Machine-learning estimates for possibly hypothetical materials:

NbV2H3S6 (space group C222), at 300 K
functional: ML-r2SCAN+rVV10
κ-weighted median phonon speed: 2.85 km s⁻¹

Sc₃SiN (space group P2/m)
functional: ML-DFT-r2SCAN
single-crystal elastic constant C44: 76.1 GPa

Zn₄Ni₈Sr₅KGe₇As₅ (space group P4mm)
functional: ML-DFT-r2SCAN
net magnetization: 0.000 μB per atom

Ir₂ScYb (space group P4/mmm)
functional: ML-DFT-r2SCAN
volume per atom: 17.9 Å^3/atom

InSrNaF₆ (space group P312)
functional: ML-DFT-r2SCAN
r2SCAN gap without SOC: 6.37 eV

AuRhSr (space group C2/m)
functional: ML-r2SCAN+rVV10
single-crystal elastic constant C11: 125 GPa

PuCeSb₂Se₂ (space group Pnnm)
functional: ML-DFT-r2SCAN
reflectance at the dip: 31.1 %

C11H10AuI4N (space group P-1)
functional: ML-DFT-r2SCAN
r2SCAN gap without SOC: 0.83 eV

InZrSi (space group I4₁/amd)
functional: ML-DFT-r2SCAN
ρλ product along the least favorable axis: 26.4 ×10⁻¹⁶ Ω m²

glassy (Ta₂O₅)₀.₆₅₃(ZrO₂)₀.₃₄₇
functional: ML-r2SCAN+rVV10
remark: a learned potential made the glass
average cation coordination: 5.83

ScYLa₄ (space group Cmmm)
functional: ML-DFT-r2SCAN
C_abs/V of a small sphere in water (400–700 nm): 16.6 μm²/μm³

Zn₃Ni₅ (space group P4/mmm)
functional: ML-DFT-r2SCAN
density ρ: 9.06 g cm⁻³

Sc₁₂SiAg₄Sb₂C₂ (space group I222)
functional: ML-DFT-r2SCAN
luminous transmittance of a 10 nm thick film: 32.2 %

AlZnCuHf (space group F4̄3m)
functional: ML-DFT-r2SCAN
density ρ: 9.02 g cm⁻³

Fe₂VZr (space group P4/nmm)
functional: ML-DFT-r2SCAN
magnetisation μ0M: 0.366 T

Rh₃Hf₅I₂N₄ (space group P2/c)
functional: ML-r2SCAN+rVV10
imaginary part of the dielectric constant due to interband transitions at 0.5 eV: 18.2